Estimated by a model fitted to DFT

## Pt(100)/YPt2(100)
ML-r2SCAN+rVV10 results
work of separation per unit area: 4.27 J m-2

## CsCl(110)/CaS(100)
ML-r2SCAN+rVV10 results
work of separation per unit area: 0.42 J m-2

## Bi2Ru2O7(100)/YRh2(100)
ML-r2SCAN+rVV10 results
work of separation per unit area: 4.48 J m-2

## P63/mmc WB2(0001) on Fm-3m K2Se(111)
ML-r2SCAN+rVV10 results
remark: this method failed a lab check: work of separation
work of separation per unit area: 0.48 J m-2

## NiSi(001)/NaF(100)
ML-r2SCAN+rVV10 results
remark: this method failed a lab check: work of separation
work of separation per unit area: 0.59 J m-2

## MnBi(10-10)/Mg(10-11)
ML-r2SCAN+rVV10 results
work of separation per unit area: 1.23 J m-2

## Pb(001)/LaGaO3(010)
ML-r2SCAN+rVV10 results
remark: this method failed a lab check: a work of adhesion's change between two substrates
interface separation energy: 1.18 J m-2

## P63/mcm Nb5N6(0001) on Fm-3m Be2C(111)
ML-r2SCAN+rVV10 results
remark: this method failed a lab check: work of separation
work of separation per unit area: 2.53 J m-2

## CuGaO2(01-12)/Ba3TiS5(001)
ML-r2SCAN+rVV10 results
work of separation per unit area: 0.97 J m-2

## V3B4(001)/TaRu(110)
ML-r2SCAN+rVV10 results
work of separation per unit area: 5.32 J m-2

## Zr3Te(110)/ZnAl2O4(110)
ML-r2SCAN+rVV10 results
remark: this method failed a lab check: work of separation
work of separation per unit area: 2.95 J m-2

## FeSe2(001)/Ba3P2O8(0001)
ML-r2SCAN+rVV10 results
work of separation per unit area: 0.42 J m-2